Surrogate-model predictions

Sc at the Hf position paired with a Co interstitial in monoclinic HfO2 was studied in estimated HSE06, where its binding energy of the complex for Fermi level at the host's own trapped hole's level (isolated defects minus complex) equals 0.55 eV.
Zn at the C position paired with a Cu interstitial in 4H-SiC was studied in ML-HSE06, where its binding energy of the complex for Zn_C^{+} + Cu_i^{+} ⇌ (Zn_C-Cu_i)^{2+} (isolated defects minus complex) equals 0.44 eV.
Zn at the Al position paired with a Mn interstitial in corundum (Al2O3) was studied in ML-estimated HSE06, where its binding energy of the complex for Zn_Al^{-} + Mn_i^{-} ⇌ (Zn_Al-Mn_i)^{2-} (isolated defects minus complex) equals 0.02 eV.